- YTiAl (Pnma): ML-r²SCAN bulk modulus 73 GPa